Estimates from a network trained on simulations for materials that may not exist:

C14H10BrNS (P-1); ML-r2SCAN+rVV10; electron effective mass: 5.5 m_0
ZrZnBi2O6 (R3); ML-r2SCAN+rVV10; electron effective mass: 0.80 m_0
CoNiSc3SrO8 (Pm); ML-r2SCAN+U; electron effective mass: 5.1 m_0
MgTh2Li4GeS8 (Pca21); ML-r2SCAN meta-GGA; electron effective mass: 1.02 m_0